# Output of a DFT surrogate for materials that may not exist (not calculations)

Compound, Symmetry, Functional, "c-axis hole mass m_h,c [mₑ]"
NaClF2, P63/mmc, ML-DFT-r2SCAN, 6
YAgOTe, P4/nmm, ML-DFT-r2SCAN, 1.8
SrTeSe3, Pnma, ML-r²SCAN+rVV10, 1.1
CuMgO2, Pmna, ML-DFT-r2SCAN, 4
La3BiO4Cl4, Pmm2, ML-r²SCAN+rVV10, 6
SiAs2S4, C2, ML-r²SCAN+rVV10, 1.3
Sr2(HF)2(AsF6)(HF2)2F, P4322, ML-DFT-r2SCAN, 20
C2H8AuClO4S2, C2/c, ML-r²SCAN+rVV10, 1.7
Ba3ZnSi2C2O11, P-421m, ML-DFT-r2SCAN, 7
Li2GeOS2, Cmc21, ML-DFT-r2SCAN, 1.5
SrMo(SO4)2, Aem2, ML-r²SCAN+U, 7
C2V(PO4)3, R-3c, ML-r²SCAN+U, 8